InAs0.9375Sb0.0625/In0.4375Al0.5625Sb on Zn0.75Cd0.25Te(001) was studied in ML-HSE06 with spin–orbit coupling, where its estimated band gap E_g of In0.4375Al0.5625Sb equals 1.1 eV.
Within ML-HSE06 with spin–orbit coupling, MgS1−xSex (x = 0.6875)/In0.25Al0.75As0.1875Sb0.8125, coherently strained to (001)-oriented GaSb is found to have an estimated band gap E_g of In0.25Al0.75As0.1875Sb0.8125 of 1.4 eV.
InP/Al0.125Ga0.875Sb on InP(001) was studied in ML-HSE06 with spin–orbit coupling, where its estimated band gap E_g of Al0.125Ga0.875Sb equals 0.7 eV.
Within ML-HSE06 with spin–orbit coupling, ZnS1−xTex (x = 0.9375)/ZnSe1−xTex (x = 0.6875), coherently strained to (001)-oriented GaSb is found to have an estimated band gap E_g of ZnSe0.3125Te0.6875 of 1.6 eV.
Within ML-HSE06 with spin–orbit coupling, AlxGa1−xAs (x = 0.8125)/Si1−xGex (x = 0.6875), coherently strained to (001)-oriented Ge is found to have an estimated band gap E_g of Si0.3125Ge0.6875 of 0.8 eV.
Within ML-HSE06 with spin–orbit coupling, In0.1875Al0.0625Ga0.75As/Zn0.8125Cd0.1875S0.25Se0.75, coherently strained to (001)-oriented Zn0.875Cd0.125Se is found to have an estimated band gap E_g of Zn0.8125Cd0.1875S0.25Se0.75 of 2.2 eV.
Within ML-HSE06 with spin–orbit coupling, ZnS1−xTex (x = 0.375)/GaAs1−xPx (x = 0.25), coherently strained to (110)-oriented Ge is found to have an estimated band gap E_g of GaAs0.75P0.25 of 1.5 eV.
Within ML-HSE06 with spin–orbit coupling, CdxMg1−xS (x = 0.125)/zinc selenide, coherently strained to (110)-oriented Zn0.5625Cd0.4375Se is found to have an estimated band gap E_g of ZnSe of 1.8 eV.
Within ML-HSE06 with spin–orbit coupling, InxGa1−xAs (x = 0.9375)/In0.6875Ga0.3125As0.6875Sb0.3125, coherently strained to (001)-oriented InP is found to have an estimated band gap E_g of In0.6875Ga0.3125As0.6875Sb0.3125 of 0.20 eV.
Within ML-HSE06 with spin–orbit coupling, Zn0.875Mg0.125Se0.25Te0.75/AlP on Ge(110) is found to have an estimated band gap E_g of AlP of 2.1 eV.
Within ML-HSE06 with spin–orbit coupling, In0.0625Ga0.9375As0.5Sb0.5/gallium antimonide, coherently strained to (001)-oriented GaAs is found to have an estimated band gap E_g of GaSb of 0.53 eV.
GaAs0.625P0.375/GaAs0.5P0.5 on InP(001) was studied in ML-HSE06 with spin–orbit coupling, where its estimated band gap E_g of GaAs0.5P0.5 equals 0.9 eV.
Within ML-HSE06 with spin–orbit coupling, Cd0.3125Mg0.6875S0.1875Te0.8125/Hg0.375Mg0.625S0.4375Te0.5625 on Cd0.3125Mg0.6875S0.1875Te0.8125(001) is found to have an estimated band gap E_g of Hg0.375Mg0.625S0.4375Te0.5625 of 1.4 eV.
Within ML-HSE06 with spin–orbit coupling, germanium/In0.1875Ga0.8125As0.6875Sb0.3125, coherently strained to (110)-oriented In0.25Al0.125Ga0.625As is found to have an estimated band gap E_g of In0.1875Ga0.8125As0.6875Sb0.3125 of 0.7 eV.
CdS1−xSex (x = 0.4375)/GaAs1−xSbx (x = 0.5625), coherently strained to (110)-oriented InP was studied in ML-HSE06 with spin–orbit coupling, where its estimated band gap E_g of GaAs0.4375Sb0.5625 equals 0.7 eV.
Within ML-HSE06 with spin–orbit coupling, CdSe0.9375Te0.0625/Zn0.25Cd0.75Se on In0.75Al0.25As(001) is found to have an estimated band gap E_g of Zn0.25Cd0.75Se of 1.5 eV.
In0.0625Ga0.9375Sb/ZnTe on GaSb(110) was studied in ML-HSE06 with spin–orbit coupling, where its estimated band gap E_g of ZnTe equals 2.0 eV.
Within ML-HSE06 with spin–orbit coupling, In0.625Al0.0625Ga0.3125Sb/InxGa1−xSb (x = 0.25), coherently strained to (001)-oriented GaSb is found to have an estimated band gap E_g of In0.25Ga0.75Sb of 0.40 eV.
AlAs0.6875Sb0.3125/In0.375Al0.625As0.9375P0.0625 on InP(001) was studied in ML-HSE06 with spin–orbit coupling, where its estimated band gap E_g of In0.375Al0.625As0.9375P0.0625 equals 1.6 eV.
Within ML-HSE06 with spin–orbit coupling, GaP0.1875Sb0.8125/In0.5Al0.5As0.375P0.625 on In0.25Ga0.75As(001) is found to have an estimated band gap E_g of In0.5Al0.5As0.375P0.625 of 2.0 eV.
Within ML-HSE06 with spin–orbit coupling, Si0.15625Ge0.84375/Ge on Si0.75Ge0.25(110) is found to have an estimated band gap E_g of Ge of 0.45 eV.
Within ML-HSE06 with spin–orbit coupling, Ge1−xSnx (x = 0.125)/ZnxCd1−xS (x = 0.125), coherently strained to (001)-oriented Si0.375Ge0.625 is found to have an estimated band gap E_g of Zn0.125Cd0.875S of 2.0 eV.
Within ML-HSE06 with spin–orbit coupling, In0.4375Al0.5625P0.625Sb0.375/CdS0.75Se0.125Te0.125, coherently strained to (110)-oriented InP is found to have an estimated band gap E_g of CdS0.75Se0.125Te0.125 of 1.6 eV.
AlxGa1−xN (x = 0.8125)/gallium antimonide, coherently strained to (0001)-oriented GaN was studied in ML-HSE06 with spin–orbit coupling, where its estimated band gap E_g of GaSb equals 0.57 eV.
germanium/CdxMg1−xS (x = 0.8125), coherently strained to (001)-oriented GaAs was studied in ML-HSE06 with spin–orbit coupling, where its estimated band gap E_g of Cd0.8125Mg0.1875S equals 2.4 eV.
Si1−xGex (x = 0.875)/In0.25Al0.25Ga0.5As0.3125P0.6875, coherently strained to (001)-oriented GaAs was studied in ML-HSE06 with spin–orbit coupling, where its estimated band gap E_g of In0.25Al0.25Ga0.5As0.3125P0.6875 equals 2.0 eV.
Within ML-HSE06 with spin–orbit coupling, GaP1−xSbx (x = 0.4375)/In0.3125Al0.5Ga0.1875P, coherently strained to (110)-oriented GaAs is found to have an estimated band gap E_g of In0.3125Al0.5Ga0.1875P of 2.2 eV.
Within ML-HSE06 with spin–orbit coupling, zinc selenide/aluminum arsenide, coherently strained to (001)-oriented GaAs is found to have an estimated band gap E_g of AlAs of 2.0 eV.
InAs1−xPx (x = 0.3125)/In0.5Al0.375Ga0.125As0.875P0.125, coherently strained to (001)-oriented In0.75Al0.25As was studied in ML-HSE06 with spin–orbit coupling, where its estimated band gap E_g of In0.5Al0.375Ga0.125As0.875P0.125 equals 1.1 eV.
Within ML-HSE06 with spin–orbit coupling, In0.9375Ga0.0625As0.75P0.25/CdS0.75Se0.125Te0.125, coherently strained to (110)-oriented InP is found to have an estimated band gap E_g of CdS0.75Se0.125Te0.125 of 1.6 eV.
Within ML-HSE06 with spin–orbit coupling, In0.25Al0.75N/In0.0625Al0.1875Ga0.75N on Al0.375Ga0.625N(10−10) is found to have an estimated band gap E_g of In0.0625Al0.1875Ga0.75N of 3.4 eV.
Within ML-HSE06 with spin–orbit coupling, InxAl1−xAs (x = 0.4375)/Hg0.3125Zn0.375Mg0.3125S0.6875Se0.3125, coherently strained to (001)-oriented GaAs is found to have an estimated band gap E_g of Hg0.3125Zn0.375Mg0.3125S0.6875Se0.3125 of 2.0 eV.